Estimated by a model fitted to DFT

We ran ML-r2SCAN+rVV10 on cubic Ni3Ge(100) on rutile IrO2(110) and found that its ideal work of separation is 3.28 J/m².
We ran ML-r2SCAN+rVV10 on C2/m TaSb2(20-1) on Pnma Ca2Ge(001) (remark: this method failed a lab check: work of separation) and found that its ideal work of separation is 1.33 J/m².
We ran ML-r2SCAN+rVV10 on tetragonal WSi2(110) on cubic LaMg(100) and found that its ideal work of separation is 2.8 J/m².
We ran ML-r2SCAN+rVV10 on Pnma YFeO3(110) on Pnma YScO3(110) and found that its ideal work of separation is 4.08 J/m².